These calculated values have been blurred a little, so none is exact

Within approximate HSE06, the Sn_Hf substitutional defect immediately neighbouring Sn substituting for Hf in monoclinic HfO2 (remark: some electrons of Sn_Hf–Sn_Hf(-4) may be the host's own; the host may rearrange around Sn_Hf–Sn_Hf(-4)) is found to have an energy of the -2/-4 transition below the conduction band bottom of 1.14 eV.

Within approximate HSE06, substitutional Ti on the Zr site and the O interstitial on neighbouring sites in monoclinic ZrO2 (P21/c) is found to have a transition level below conduction band (+2/+1) of 3.76 eV.